Machine-learning estimates, not calculations

At the surrogate HSE06 level, In on Hf's site next to Na on Hf's site in monoclinic HfO2 (remark: shallow levels aren't counted) shows a location of ε(+1/0) above the valence band edge of 0.49 eV.